Estimates, from a fitted model

Columns: ML-estimated resistivity ρ [μΩ cm]; ML-estimated Debye temperature Θ_D [K]; ML-estimated modulus of elasticity [GPa]; ML-estimated total thermal conductivity [W/(m K)]; ML-estimated energy of formation [eV/atom]
Hf2.82Zr0.18Si2 = 57 360 240 18.3 -0.9
La0.59Lu0.41As = 180 280 110 2.12 -1.6
Tl2Co3S2 = 220 220 71 1.40 -0.27
MnAgP = 130 290 100 2.04 -0.21
GdFe2Cr3Si8 = 150 590 270 4.93 -0.39
NiGeAs [Pnma] = 55 350 150 17.3 -0.27
Bi0.94Sb0.06 = 100 120 37 8.4 0.01
TaTe5Au = 72 160 49 0.95 -0.25